monoclinic Na5HfMgCr3Te10 [C2], point defect Sc_Hf; ML-r²SCAN+rVV10 with HSE06 band edges (remark: further charges may be stable); ε(0/−1) − Ev 0.07 eV
amorphous cobalt-yttrium alloy (95 at.% Co and 5 at.% Y); ML-r²SCAN (remark: a learned potential made the glass); density (d) 8.48 g/cm³
amorphous B-doped ZrO2 (5 cation % B); ML-r²SCAN with HSE06's shift (remark: a learned potential made the glass; this method failed a lab check); predicted Tauc-plot optical bandgap 5.05 eV
NaTaO3/Sr0.5Ca0.5Hf0.25Sn0.75O3 on SrTiO3(001); an ML model of a dielectric-dependent hybrid + spin-orbit coupling (remark: this method failed a lab check); valence band offset ΔEv (positive if lower in the second layer) 0.34 eV
amorphous Ge31Ga6As63; ML-r²SCAN+D3 (remark: a learned potential made the glass); formation energy -0.12 eV/atom
orthorhombic TbAlSe2 [Cmcm]; ML-HSE (remark: 4f levels left out); predicted energy gap 0.00 eV
orthorhombic TiIrCu [Pnma], (100) slab; ML-r²SCAN; E_surf 2.04 J/m²
Pm-3m NiAl(111) on P63mc AlN(11-20); ML-r²SCAN+rVV10 with HSE06 band edges (remark: this method failed a lab check); Ec − EF at the interface 2.77 eV